Predictions of a model fitted to DFT for known or invented materials

Ca9Zn3AsClO13 in P21/c, #14 / ML-HSE / estimated E_g 3.6 eV
In4TlSb5 in C2, #5 / ML-HSE / estimated E_g 0.1 eV
NiPdSe in Pnma, #62 / ML-HSE / estimated E_g 0.0 eV
CaBeSbI in R-3m / ML-HSE / estimated E_g 1.5 eV